Values estimated by a neural network for real and hypothetical materials:

Calculations on Mn₃In₂Ga₂ (No. 166) with ML-r²SCAN yield an interband ε2 (1.25 eV) of 27.9.

Calculations on LaGa₃Sn₅Te₈ (No. 123) with ML-r²SCAN+rVV10 yield an interband ε2 (1.25 eV) of 36.7.

With ML-r²SCAN, we obtain for Ba₄Y₇Ag₂Pb₄Au₈ (No. 166) an interband ε2 (1.25 eV) of 22.8.

Calculations on Ca3LaAl20Ni4 (P4/mmm) with ML-r²SCAN yield an interband ε2 (1.25 eV) of 36.2.

With ML-r²SCAN, we obtain for Ba₃Ga₂Ge₃ (No. 63) an interband ε2 (1.25 eV) of 14.8.

With ML-r²SCAN, we obtain for Nb₄In₂CN (No. 164) an interband ε2 (1.25 eV) of 25.3.

Calculations on ScCuAu4 (P4/mmm) with ML-r²SCAN yield an interband ε2 (1.25 eV) of 17.8.

With ML-r²SCAN, we obtain for OMgAgIn (No. 216) an interband ε2 (1.25 eV) of 12.0.